monolayer antimonene supported on Nb2CS2 / ML-r²SCAN+rVV10 with HSE06 band edges (remark: this method failed a lab check) / electron barrier 1.59 eV
SrAcAlTiO6 in No. 216, H_i / an ML model of the study of a defect (r²SCAN, against HSE06's band edges) (remark: further charges may be stable) / defect's formation energy in mid-gap, under the growth that favours it 1.31 eV
TaRuAs in No. 216, temperature: 300 / ML-r²SCAN+rVV10 / mean lattice thermal conductivity with one isotope of each element at 300 K by the Boltzmann equation in r2SCAN 30.3 W/(m K)
crystalline Zr3WN4 on an a-Al2O3 substrate, with 4.5 interfacial O atoms per nm² / ML-r2SCAN meta-GGA (remark: a learned potential made the glass; this method failed a lab check) / effective work function 4.48 eV
AlMo4Se8 in No. 216, temperature: 300 / ML-r2SCAN meta-GGA / mean lattice thermal conductivity with one isotope of each element at 300 K by the Boltzmann equation in r2SCAN 8.6 W/(m K)
β-Al0.5In0.25Ga1.25O3/β-In0.5Ga1.5O3, strained to β-Al0.75Ga1.25O3 (−201) / an ML model of a dielectric-dependent hybrid + SOC (remark: this method failed a lab check) / hole barrier from the first layer into the second -0.18 eV
cubic LiZnN (100) with a tetragonal BaO2 (110) overlayer, lattice match 3 / ML-r²SCAN+rVV10 (remark: this method failed a lab check) / work of separation 1.06 J/m²
Fm-3m SrSe(100) on P-4m2 AlInP2(112) [zincblende (110)] / ML-r²SCAN+rVV10 with HSE06 band edges / valence offset (film less substrate) -0.27 eV
NiZnAl in P-3m1, (10-12) surface / ML-r2SCAN meta-GGA / work function 4.58 eV
GaAs0.25Sb0.75/ZnSe0.1875Te0.8125, strained to GaSb (001) / ML-HSE06 + SOC (remark: this method failed a lab check) / hole barrier from the first layer into the second 0.71 eV
tetragonal Sn (100)/trigonal AgScSe2 (10-12) stack / ML-r²SCAN+rVV10 with HSE06 band edges (remark: this method failed a lab check) / electron barrier 0.65 eV
AlN (0001) with a Mo3Ga overlayer / ML-r²SCAN with HSE06 band edges (remark: this method failed a lab check) / electron barrier 2.37 eV
Co2TiO4 in No. 62, (100) face, from the bulk band edges / ML-r²SCAN+U / ionization potential 5.35 eV
SrLaON in No. 57 / ML-r2SCAN meta-GGA / hole mass 1.16 m_e
β-Al1.25In0.5Ga0.25O3/β-Al1.5Ga0.5O3, strained to β-Al1.5Ga0.5O3 (−201) / an ML model of a dielectric-dependent hybrid + SOC (remark: this method failed a lab check) / electron barrier from the first layer into the second 0.84 eV
crystalline Ta3V on an a-Al2O3 substrate / ML-r2SCAN meta-GGA (remark: a learned potential made the glass) / unrelaxed work of separation 3.38 J/m²